Estimated by a model fitted to DFT

At the ML-r2SCAN+rVV10 level, rhombohedral RbLaO₂ (10-14) deposited on cubic MgIn₂S₄ (100) shows an ideal work of separation of 0.79 J/m2.